Rough figures, taken from calculations and perturbed at random

Crystal & Space group & Case & Theory & Migration barrier along [0 0 1] [eV] \\
\hline
SnO2 & P42/mnm & Mn migration by the interstitial mechanism, rutile, charge +3, unpaired electrons: 4 & approximate r2SCAN meta-GGA & 0.91 \\